ML-r²SCAN predicts that CaY₄Si₅O₁₇ (space group P2₁/m) has a maximum polar-mode LO frequency ωLO of 1131 1/cm.
ML-r²SCAN predicts that BaGa₂ZrO₆ (space group R3̄) has a maximum polar-mode LO frequency ωLO of 707 1/cm.
ML-r²SCAN and HSE06 predicts that SrAl₂Se₄ (space group Cccm) has a maximum polar-mode LO frequency ωLO of 420 1/cm.
ML-r²SCAN and HSE06 predicts that Ca2GdRuO6 (space group Pc) has a maximum polar-mode LO frequency ωLO of 723 1/cm.
ML-r²SCAN+rVV10 and HSE06 gives C₁₀H₈TiN₆O₄S₂ (space group P1̄) a maximum polar-mode LO frequency ωLO of 3288 1/cm.
ML-r²SCAN predicts that K₈Na₄Ni₃H₁₈ (space group P1̄) has a maximum polar-mode LO frequency ωLO of 1640 1/cm.
ML-r²SCAN predicts that Sr₂UAlCoH₁₆ (space group R3̄m) has a maximum polar-mode LO frequency ωLO of 1960 1/cm.
ML-r²SCAN gives Ba₂Sb₂O₇ (space group Imma) a maximum polar-mode LO frequency ωLO of 742 1/cm.
ML-r²SCAN and r²SCAN+rVV10 gives yttrium sesquitelluride (space group R3̄) a maximum polar-mode LO frequency ωLO of 207 1/cm.
ML-r²SCAN+rVV10 and HSE06 gives Na3I8 (space group P21/c) a maximum polar-mode LO frequency ωLO of 185 1/cm.
ML-r²SCAN+rVV10 and r²SCAN gives Sr2Bi2O2Te3 (space group C2/m) a maximum polar-mode LO frequency ωLO of 541 1/cm.
ML-r²SCAN predicts that CsH2NbO4 (space group P21) has a maximum polar-mode LO frequency ωLO of 3056 1/cm.
ML-r²SCAN+rVV10 and r²SCAN gives La₂GeBr₂ (space group R3̄m) a maximum polar-mode LO frequency ωLO of 213 1/cm.
ML-r²SCAN+rVV10 and r²SCAN predicts that orthorhombic Ca₃AsN has a maximum polar-mode LO frequency ωLO of 494 1/cm.
ML-r²SCAN gives Y₆ZnGe₂S₁₄ (space group P3) a maximum polar-mode LO frequency ωLO of 437 1/cm.
ML-r²SCAN and r²SCAN+rVV10 predicts that scandium tribromide (space group C2/m) has a maximum polar-mode LO frequency ωLO of 313 1/cm.
ML-r²SCAN predicts that rubidium hydride (space group Fm3̄m) has a maximum polar-mode LO frequency ωLO of 737 1/cm.
ML-r²SCAN and r²SCAN+rVV10 predicts that SnSF₂ (space group P2₁/m) has a maximum polar-mode LO frequency ωLO of 558 1/cm.
ML-r²SCAN+U and HSE06 gives Cs₂CoGeO₄ (space group P2₁) a maximum polar-mode LO frequency ωLO of 809 1/cm.
ML-PBEsol+U gives CaY₂MoO₆ (space group P2₁/c) a maximum polar-mode LO frequency ωLO of 671 1/cm.
ML-r²SCAN+rVV10 and r²SCAN predicts that BiGaS₃ (space group Ama2) has a maximum polar-mode LO frequency ωLO of 383 1/cm.
ML-r²SCAN gives yttrium orthotantalate (space group P2/c) a maximum polar-mode LO frequency ωLO of 838 1/cm.
ML-r²SCAN+rVV10 and r²SCAN predicts that LiB3H8 (space group Pmn21) has a maximum polar-mode LO frequency ωLO of 2686 1/cm.
ML-r²SCAN+rVV10 and PBEsol+U gives MgGa₂Te₃O (space group P1) a maximum polar-mode LO frequency ωLO of 587 1/cm.